Machine-learning estimates, not calculations

Q: What does ML-r2SCAN give for arsenic migration by the vacancy mechanism in HfO2 [P21/c] (monoclinic, on O's site, paired with a vacancy of O, charge -1)?
A: The migration enthalpy is 3.25 eV.